Estimates, from a fitted model

In what follows, the ML-estimated second-order elastic constant C13 of Zn0.4Mg0.6F2 is taken as 73 GPa.